Estimated by a model fitted to DFT

* BiSe<sub>2</sub>(100) with a BiInO<sub>3</sub>(010) overlayer: estimated r2SCAN+rVV10 work of separation 1.07 J/m²
* Al(110) with a Pd<sub>4</sub>Se(100) overlayer: estimated r2SCAN+rVV10 work of separation 4.5 J/m²
* Cu<sub>2</sub>ZnSnS<sub>4</sub>(100) with a LuIr<sub>2</sub>(100) overlayer: estimated r2SCAN+rVV10 (remark: this method failed a lab check: work of separation) work of separation 3.04 J/m²
* Cmcm YSi(010) on F-43m GaP(111)B: estimated r2SCAN+rVV10 (remark: this method failed a lab check: work of separation) work of separation 1.99 J/m²
* film of Pt(001) on MoSi-terminated Mo<sub>3</sub>Si(001): estimated r2SCAN+rVV10 (remark: this method has passed no lab check, and failed one on pairs that react) work of separation 4.91 J/m²
* Pt<sub>2</sub>Si(101) with a MnGa(001) overlayer: estimated r2SCAN+rVV10 work of separation 3.41 J/m²
* Pt(001) on Mo2N(100) (anti-anatase structure): estimated r2SCAN+rVV10 (remark: this method has passed no lab check, and failed one on pairs that react) work of separation 4.28 J/m²
* Pm-3m VTc(110) on Fm-3m PrH2(111): estimated r2SCAN+rVV10 work of separation 2.54 J/m²
* YbIn(111) with a Pd(110) overlayer: estimated r2SCAN+rVV10 work of separation 3.7 J/m²
* P63mc InN(11-20) on Immm Rb2PtS2(011): estimated r2SCAN+rVV10 work of separation 0.6 J/m²
* Pm-3m Fe4N(110) on P4/mmm MnPt(101): estimated r2SCAN+rVV10 work of separation 3.6 J/m²
* Ru<sub>7</sub>B<sub>3</sub>(0001) with a Pa(110) overlayer: estimated r2SCAN+rVV10 work of separation 6.08 J/m²
* Fm-3m Rh2P(111) on P63/mmc BN(0001): estimated r2SCAN+rVV10 (remark: this method failed a lab check: work of separation) work of separation 0.36 J/m²
* BaS(100) with an YOF(0001) overlayer: estimated r2SCAN+rVV10 work of separation 0.33 J/m²
* Fm-3m Mg2Sn(111) on P-3m1 SrMg2Bi2(0001): estimated r2SCAN+rVV10 work of separation 1.31 J/m²
* BaMgF<sub>4</sub>(010) with a Fe<sub>3</sub>Al<sub>2</sub>Si<sub>4</sub>(010) overlayer: estimated r2SCAN+rVV10 (remark: this method failed a lab check: work of separation) work of separation 0.59 J/m²
* PbSb<sub>2</sub>O<sub>6</sub>(11-20) with a Ti<sub>3</sub>AlC<sub>2</sub>(0001) overlayer: estimated r2SCAN+rVV10 (remark: this method failed a lab check: work of separation) work of separation 4.93 J/m²
* RuO<sub>2</sub>(100) with a Pt<sub>2</sub>Si(101) overlayer: estimated r2SCAN+rVV10 work of separation 1.46 J/m²
* film of CuPd(110) on LaGaO<sub>3</sub>(010): estimated r2SCAN+rVV10 (remark: this method failed a lab check: a work of adhesion's change between two substrates) work of separation 1.88 J/m²
* PtCoO<sub>2</sub>(0001) with a Mo<sub>5</sub>Si<sub>3</sub>(110) overlayer: estimated r2SCAN+rVV10 work of separation 6.34 J/m²
* P63/mmc Tl(0001) on I41/amd CaCrO4(100): estimated r2SCAN+rVV10 (remark: this method failed a lab check: work of separation) work of separation 0.49 J/m²
* NaCl(100) with a CsGeI<sub>3</sub>(11-20) overlayer: estimated r2SCAN+rVV10 work of separation 0.14 J/m²
* film of Sb(0001) on layered boron nitride-structured BN(0001): estimated r2SCAN+rVV10 (remark: this method failed its lab check) work of separation 0.24 J/m²
* BaB<sub>2</sub>Se<sub>6</sub>(001) with a ZnAl<sub>2</sub>O<sub>4</sub>(110) overlayer: estimated r2SCAN+rVV10 work of separation 0.67 J/m²